Output of a DFT surrogate for known or invented materials

[ML-r2SCAN] ordered Al0.2Ga0.8 in I41/acd, Al–Ga antisite pair, charge: 0: swap energy ΔE_swap for two nearby atoms = 0.03 eV
[ML-r2SCAN+rVV10] ordered InAs0.25Sb0.75 in P-43m, As–In antisite pair, charge: 0: swap energy ΔE_swap for two nearby atoms = 2.40 eV